1. Ge2O6Zr in C2/c, monoclinic: ML-HSE06 predicted band gap 6.17 eV
2. GaY/a-ZrO2: ML-r²SCAN (remark: a learned potential made the glass) unrelaxed work of separation 3.56 J/m²